A fitted model's guesses for real and hypothetical materials (not simulated directly).

When Na₂BeO₂ (sodium beryllate) (space group Pbcn) is calculated with ML-HSE, the estimated band gap E_g is 4.7 eV. When Al7 Mn4 Sr3 (space group C2/m) is calculated with ML-r²SCAN, the formation energy from the elements is -0.2 eV/atom. When the (2 1 1) face of O24 V1 Zr11 (space group P1) (from the bulk band edges) is calculated with ML-r2SCAN+U, the ionization potential (IP) is 5.6 eV. When silicon-arsenic-tellurium-sulfur glass (26 at.% Si, 28 at.% As, 21 at.% Te and 25 at.% S) is calculated with ML-HSE (remark: a learned potential made the glass), the estimated gap without tail states is 2.1 eV. When F in Al at 500 K is calculated with ML-r²SCAN, the free energy of grain boundary segregation is -0.8 eV. We ran ML-HSE06+SOC on the In₀.₄₃₇₅Al₀.₃₁₂₅Ga₀.₂₅P–InₓAl₁₋ₓP (x = 0.125) heterointerface, strained to GaAs (110) (remark: this method failed a lab check) and found that its conduction band offset E_c(In₀.₁₂₅Al₀.₈₇₅P) − E_c(In₀.₄₃₇₅Al₀.₃₁₂₅Ga₀.₂₅P) is -0.3 eV. We ran ML-HSE on Ca3 S4 Sn1 (space group Pm3̄m) (remark: without LO-TO splitting) and found that its highest-frequency Γ mode without LO–TO splitting is 226 cm^-1. We ran ML-r²SCAN on B2 Ga1 Pt1 Ti2 Y2 (space group P6̄m2) and found that its B_0 is 119 GPa. When the (101̄4) face of As4 Co1 Fe2 Mn3 (space group R3̄m) is calculated with ML-RPBE, the OH adsorption energy using the revised PBE functional of Hammer, Hansen and Nørskov is -0.3 eV. When O6 Ti1 Zr2 (space group P3̄1m) is calculated with ML-r²SCAN, the shear modulus is 107 GPa. We ran ML-HSE on amorphous Ge41As24Se35 (remark: a learned potential made the glass) and found that its estimated gap without tail states is 1.7 eV. When Al1 In1 Pd2 (space group Pmmm) is calculated with ML-r²SCAN, the B_0 is 144 GPa. When an isolated Te impurity in face-centered cubic elemental magnesium is calculated with ML-r²SCAN, the enthalpy of solution from the pure element is -0.2 eV. We ran ML-r²SCAN on Ag1 Bi3 Co1 Li15 S14 (space group P1̄) and found that its B_0 is 37 GPa. When the (1 0 1) face of Ca2 P2 Pt3 (space group Pmma) is calculated with ML-RPBE, the E_ad of N using RPBE is 0.4 eV. We ran ML-r²SCAN on the (0 0 1) face of Ca1 Cd1 P4 (space group P4₁) and found that its specific surface energy is 0.6 J/m^2. When Al₂₅.₆Sc₁₇.₁O₄₄.₂N₁₃.₂ glass is calculated with ML-r2SCAN with HSE06's shift (remark: a learned potential made the glass; this method failed a lab check), the estimated optical band gap E_g from the Tauc plot is 4.5 eV. We ran ML-r2SCAN+rVV10 on monolayer ZrNCl on Pb(110) and found that its rigid work of separation is 0.3 J/m^2. We ran ML-r²SCAN on Al1 Na2 S6 Ti1 (space group C2/c) and found that its high-frequency dielectric constant ε_∞ (r2SCAN) is 6.1. When Ag2 Cu3 (space group P4/nmm) is calculated with ML-r²SCAN, the shear modulus is 35 GPa. We ran ML-HSE on Si₂₂.₈Sc₈.₈Y₅.₁O₅₇N₆.₃ glass (remark: a learned potential made the glass) and found that its estimated E_g (with band tails) is 4.9 eV. We ran ML-HSE on Br_{O} in triclinic dimagnesium diborate (remark: further charges may be stable) and found that its trap level E_t − E_v (1+/0) is 4.8 eV. We ran ML-r2SCAN+rVV10 on the (1 0 1) face of F1 H7 K8 S4 Se3 (space group Pm) and found that its specific surface energy is 0.3 J/m^2. We ran ML-HSE06+SOC on In0.9375Al0.0625As/In0.1875Al0.75Ga0.0625As0.8125Sb0.1875 on InP(001) (remark: this method failed a lab check) and found that its conduction band offset E_c(In₀.₁₈₇₅Al₀.₇₅Ga₀.₀₆₂₅As₀.₈₁₂₅Sb₀.₁₈₇₅) − E_c(In₀.₉₃₇₅Al₀.₀₆₂₅As) is 1.0 eV. We ran ML-r²SCAN on Pd2 Ti1 Zn10 (space group Fmmm) and found that its free-carrier plasma frequency is 4.1 eV. We ran ML-r²SCAN on SrLa2H8 (space group Cm) and found that its m_e* is 1.4 m₀. We ran ML-HSE on O_{F} in F1 Mo1 O4 Tm1 (space group P2₁/c) (remark: further charges may be stable; 4f levels left out) and found that its trap level E_t − E_v (1+/0) is 1.6 eV. We ran ML-r2SCAN+rVV10 on the (001) surface of KBiMgSe3 (space group P21/m) and found that its ionization potential (IP) is 4.9 eV. When the R3̄m RbErO₂(101̄4)/Pnnm In₄Te₃(010) interface is calculated with ML-r2SCAN+rVV10 with HSE06 band edges (remark: 4f levels left out), the valence band offset E_v(RbErO₂) − E_v(In₄Te₃) is -2.0 eV. We ran ML-r2SCAN+rVV10 on Zn₂₉.₇W₇.₈In₃.₇O₅₈.₈ glass (remark: a learned potential made the glass) and found that its Young's modulus is 76 GPa. When the InAs–HgₓCd₁₋ₓS (x = 0.1875) heterointerface, strained to InAs (001) is calculated with ML-HSE06+SOC (remark: this method failed a lab check), the conduction band offset E_c(Hg₀.₁₈₇₅Cd₀.₈₁₂₅S) − E_c(InAs) is 0.2 eV. We ran ML-HSE06+SOC on the Si₀.₂₁₈₇₅Ge₀.₆₈₇₅Sn₀.₀₉₃₇₅–Ge heterointerface, strained to Si (001) (remark: this method failed a lab check) and found that its conduction band offset E_c(Ge) − E_c(Si₀.₂₁₈₇₅Ge₀.₆₈₇₅Sn₀.₀₉₃₇₅) is 0.2 eV.